Learned estimates of DFT results.

As3N5 (C2/c), interstitial N; ML-r²SCAN with HSE06 band edges (remark: further charges may be stable); E(0/-) - E$_{VBM}$ 1.79 eV